Estimated by a model fitted to DFT

* P42/m La2Pd2O5(110) on I4122 CdAs2(110): estimated r2SCAN+rVV10 work of separation per unit area 1.06 J m⁻²
* Pt(111)/Al-terminated V2AlC(0001) (211 MAX structure): estimated r2SCAN+rVV10 (remark: this method has passed no lab check, and failed one on pairs that react) interface separation energy 5.12 J m⁻²
* Pnnm PtGe2(110) on P6/mmm TaB2(10-11): estimated r2SCAN+rVV10 work of separation per unit area 2.15 J m⁻²
* Pt2Ge3(100) (Pnma)/Li2Te(110) (Fm-3m) interface: estimated r2SCAN+rVV10 (remark: this method failed a lab check: work of separation) work of separation per unit area 0.97 J m⁻²
* Cmcm CaSO4(001) on I41/amd YPO4(100): estimated r2SCAN+rVV10 work of separation per unit area 0.58 J m⁻²
* Cu(111)/B-terminated ScB2(0001) (aluminium diboride structure): estimated r2SCAN+rVV10 (remark: this method has passed no lab check, and failed one on pairs that react) interface separation energy 4.21 J m⁻²
* RbLaO2(10-14) (R-3m)/MgSc2S4(100) (Fd-3m) interface: estimated r2SCAN+rVV10 work of separation per unit area 1.09 J m⁻²
* Im-3m W(110) on Pnma Ni2Si(001): estimated r2SCAN+rVV10 work of separation per unit area 4.87 J m⁻²